A Ta self-interstitial (Ta_i) in Gd3InTa12O36 (Cm) was studied in ML-r2SCAN with HSE06 band edges (remark: further charges may be stable), where its transition level above valence band (+1/0) equals 4.07 eV.

YSc5Ca4 (P4/mmm) was studied in ML-r²SCAN, where its predicted band gap equals 0.00 eV.

Within ML-r²SCAN, ZrCoB4 (Pbam) is found to have a predicted band gap of 0.00 eV.

Within ML-r2SCAN+rVV10 with HSE06 band edges, the Cd(0001)/zircon-structured YVO4(100) interface is found to have an electron barrier of 0.25 eV.

Within ML-r²SCAN, Na3LaU2N6 (112) (C2/m) is found to have a surface energy of 0.80 J/m².

CsRbTe2O2F6 (P1) was studied in ML-r²SCAN, where its hole mass equals 10.5 m_e.

Within ML-r2SCAN with hybrid band edges, amorphous Si1O1.71As0.19 on 4H-SiC (remark: a learned potential made the glass; this method failed a lab check) is found to have an electron barrier of 2.63 eV.

Within ML-r2SCAN+rVV10, FrCsRb2Ba3I10 (Cmcm) is found to have a hole mass of 3.7 m_e.